Surrogate-model predictions

{"formula": "Fm-3m HfN(100)/Fm-3m RbF(100)", "xc": "ML-r2SCAN+rVV10", "remark": "this method failed a lab check: work of separation", "W_sep [J/m^2]": 0.64}
{"formula": "P43212 ZnP2(001)/I23 Bi12GeO20(100)", "xc": "ML-r2SCAN+rVV10", "W_sep [J/m^2]": 0.77}
{"formula": "Pnma Cr3C2(001)/P63/mmc Pt2Si3(10-10)", "xc": "ML-r2SCAN+rVV10", "W_sep [J/m^2]": 3.39}
{"formula": "Pm-3m LuMg(100)/Fm-3m Co2FeGa(100)", "xc": "ML-r2SCAN+rVV10", "W_sep [J/m^2]": 4.07}
{"formula": "R-3c Cr2O3(01-12)/Pnma Sr2Sn(100)", "xc": "ML-r2SCAN+rVV10", "W_sep [J/m^2]": 1.82}
{"formula": "I4/mcm Ta2Ni(211) on Fm-3m Ir(100)", "xc": "ML-r2SCAN+rVV10", "W_sep [J/m^2]": 6.92}
{"formula": "Pm-3m TmIn3(111)/P-3m1 AgScSe2(10-10)", "xc": "ML-r2SCAN+rVV10", "remark": "this method failed a lab check: work of separation", "W_sep [J/m^2]": 1.14}
{"formula": "Fm-3m CoO(100)/Pnma LaYO3(100)", "xc": "ML-r2SCAN+rVV10", "W_sep [J/m^2]": 1.14}
{"formula": "Fd-3m Gd2Sn2O7(110)/P21/c As2Se3(010)", "xc": "ML-r2SCAN+rVV10", "W_sep [J/m^2]": 0.29}
{"formula": "C2/m CuAl(10-1)/I4/mmm MoSi2(101)", "xc": "ML-r2SCAN+rVV10", "W_sep [J/m^2]": 2.97}
{"formula": "P63/mcm Y5Si3(0001) on P4/mmm CoPt(100)", "xc": "ML-r2SCAN+rVV10", "W_sep [J/m^2]": 3.92}
{"formula": "I4/mcm Co2B(101)/Pm-3m TmIn3(111)", "xc": "ML-r2SCAN+rVV10", "W_sep [J/m^2]": 2.95}
{"formula": "P-3m1 Sb2Te(0001)/Fd-3m YNi2(111)", "xc": "ML-r2SCAN+rVV10", "W_sep [J/m^2]": 2.58}
{"formula": "I4/mcm W5Si3(110)/Pm-3n V3Sb(110)", "xc": "ML-r2SCAN+rVV10", "W_sep [J/m^2]": 5.67}
{"formula": "Pm-3m PdCu3(100) on Pnma Pt2Ge3(100)", "xc": "ML-r2SCAN+rVV10", "W_sep [J/m^2]": 2.87}
{"formula": "Y(0001) bonded to B-ended TiB2(0001)", "xc": "ML-r2SCAN+rVV10", "remark": "this method has passed no lab check, and failed one on pairs that react", "W_sep [J/m^2]": 5.16}